According to ML-r2SCAN+U, Ca1 Mn3 O4 (Pm-3m, No. 221) (remark: without LO-TO splitting) has a top zone-centre optical mode of 458 cm⁻¹.
According to ML-DFT (r2SCAN), ScGeBO5 (P212121) (remark: without LO-TO splitting) has a top zone-centre optical mode of 1129 cm⁻¹.
At the ML-r2SCAN+rVV10 level, C6H4O2NBr (I-4m2) (remark: without LO-TO splitting) shows a top zone-centre optical mode of 3213 cm⁻¹.
According to ML-DFT (r2SCAN), As12 Cs11 Sr1 Y1 Zr5 (P1, No. 1) (remark: without LO-TO splitting) has a top zone-centre optical mode of 289 cm⁻¹.
According to ML-r2SCANh, As1 K2 Nb1 O6 (C2/c, No. 15) (remark: without LO-TO splitting) has a top zone-centre optical mode of 968 cm⁻¹.
At the ML-DFT (r2SCAN) level, Cu17LaCoHf6Ge2O36 (I4mm) (remark: without LO-TO splitting) shows a top zone-centre optical mode of 782 cm⁻¹.
According to ML-DFT (r2SCAN), Mg3 N1 P1 (P4/mbm, No. 127) (remark: without LO-TO splitting) has a top zone-centre optical mode of 577 cm⁻¹.
According to ML-r2SCAN+rVV10, ordered Sr0.5Ca0.5GdH5 (P1, No. 1) (remark: without LO-TO splitting) has a top zone-centre optical mode of 1430 cm⁻¹.
According to ML-r2SCAN+U, Cr3 Er3 F22 Mn3 O2 (Pmn21, No. 31) (remark: without LO-TO splitting) has a top zone-centre optical mode of 752 cm⁻¹.
According to ML-DFT (r2SCAN), Ba1 Ge1 O8 P2 (R-3, No. 148) (remark: without LO-TO splitting) has a top zone-centre optical mode of 1173 cm⁻¹.
According to ML-DFT (r2SCAN), Al4 Mg2 O18 Sn5 (Cccm, No. 66) (remark: without LO-TO splitting) has a top zone-centre optical mode of 879 cm⁻¹.
According to ML-r2SCAN+rVV10, As1 Ba4 O1 Sb1 (I4mm, No. 107) (remark: without LO-TO splitting) has a top zone-centre optical mode of 267 cm⁻¹.
According to ML-r2SCAN+U, Sr2InFe2CuMo2O12 (P-1) (remark: without LO-TO splitting) has a top zone-centre optical mode of 809 cm⁻¹.
According to ML-r2SCAN+rVV10, Ge2 Mn2 Sn1 Te12 Ti4 (P2/m, No. 10) (remark: without LO-TO splitting) has a top zone-centre optical mode of 242 cm⁻¹.
At the ML-r2SCAN+rVV10 level, Ge2 Te3 (C2/m, No. 12) (remark: without LO-TO splitting) shows a top zone-centre optical mode of 268 cm⁻¹.
According to ML-DFT (r2SCAN), Ge1 Ni1 Sn2 (Fmmm, No. 69) (remark: without LO-TO splitting) has a top zone-centre optical mode of 234 cm⁻¹.
At the ML-DFT (r2SCAN) level, Cu1 F2 Gd2 N2 (I4/mmm, No. 139) (remark: without LO-TO splitting) shows a top zone-centre optical mode of 567 cm⁻¹.
According to ML-DFT (r2SCAN), SrIn (Cmcm) (remark: without LO-TO splitting) has a top zone-centre optical mode of 141 cm⁻¹.
According to ML-DFT (r2SCAN), N3 Y2 Zr2 (C2/m, No. 12) (remark: without LO-TO splitting) has a top zone-centre optical mode of 539 cm⁻¹.
According to ML-r2SCANh, Ca3MoN4 (Pmn21) (remark: without LO-TO splitting) has a top zone-centre optical mode of 887 cm⁻¹.
At the ML-r2SCAN+U level, F6 Tl3 V1 (R-3m, No. 166) (remark: without LO-TO splitting) shows a top zone-centre optical mode of 528 cm⁻¹.
At the ML-DFT (r2SCAN) level, silver orthogermanate (P42/n, No. 86) (remark: without LO-TO splitting) shows a top zone-centre optical mode of 741 cm⁻¹.
At the ML-r2SCAN+rVV10 level, Co1 S2 Zn1 (I-42d, No. 122) (remark: without LO-TO splitting) shows a top zone-centre optical mode of 333 cm⁻¹.
At the ML-DFT (r2SCAN) level, ordered Ba1.5Sr0.5ZnSi2O7 (C2, No. 5) (remark: without LO-TO splitting) shows a top zone-centre optical mode of 1011 cm⁻¹.
At the ML-DFT (r2SCAN) level, O12 Ra1 Rb2 V4 (P4/nbm, No. 125) (remark: without LO-TO splitting) shows a top zone-centre optical mode of 992 cm⁻¹.
According to ML-DFT (r2SCAN), Ba2 Li1 O4 P1 (Pnma, No. 62) (remark: without LO-TO splitting) has a top zone-centre optical mode of 925 cm⁻¹.
At the ML-r2SCAN+U level, La2 O4 Si1 (P1, No. 1) (remark: without LO-TO splitting) shows a top zone-centre optical mode of 820 cm⁻¹.
At the ML-DFT (r2SCAN) level, CaMgTi2O6 (P42mc) (remark: without LO-TO splitting) shows a top zone-centre optical mode of 812 cm⁻¹.
At the ML-DFT (r2SCAN) level, cubic GdNiSb (remark: without LO-TO splitting) shows a top zone-centre optical mode of 169 cm⁻¹.
According to ML-r2SCAN+rVV10, Ag12 O12 Si1 Ti2 (P321, No. 150) (remark: without LO-TO splitting) has a top zone-centre optical mode of 836 cm⁻¹.
According to ML-DFT (r2SCAN), Mo1 O6 Sc2 (P2/c, No. 13) (remark: without LO-TO splitting) has a top zone-centre optical mode of 845 cm⁻¹.
According to ML-r2SCAN+rVV10, As1 Bi1 Ca2 Zn1 (P21/m, No. 11) (remark: without LO-TO splitting) has a top zone-centre optical mode of 281 cm⁻¹.